Estimates, from a fitted model

# ML-estimated thermal conductivity [W/(m K)]; ML-estimated Debye temperature Θ_D [K]
SrClPbBiSe3 0.58, 180
Sc3Tl5SnSe9 0.61, 181
GePbSe2 0.69, 165
Ia-3d Gd2.99Pb0.01Fe5O12 4.85, 498
Si2Bi6Pb4Se17 0.480, 164
Sc0.1In0.9N 20.9, 398
LaCuGe4 17.5, 303
Zn0.95Be0.05Se 7.4, 280
Sr3Pt2ZrO9 2.83, 380
CuCr1.78Ge0.22Se4 1.53, 242
Pt7Ag3Si 46.6, 240
Ba2Ge0.15Pd0.85O2F2 1.97, 294
ordered Cd2Si0.25Sn0.75 16.6, 187
Zr3Co3Sb4 6.1, 370
Sr6Ga2P7 1.75, 311
Ho2Bi 7.4, 192
TmIrBi 4.43, 198
KBeCl3 1.24, 217
Na3TmB2O6 2.06, 450
YbMg2As2 3.57, 309
Cu0.61La0.001F2.39 3.34, 284
Eu0.99Er0.01FeO3 4.78, 450
ZnGe 28.5, 308
NbCu3S3Se 2.98, 282
CaPPbS3F 0.90, 233
BaP2Se4 1.06, 176
Ta3V12Ni 14.4, 340
Sr0.988Bi0.012O 6.9, 420
K2Mn3(SeO3)4 1.69, 297
B3Ca4O10Sc 2.62, 566
Gd3Tm5O12 4.10, 389
Li10Nd2Nb2O13 1.57, 520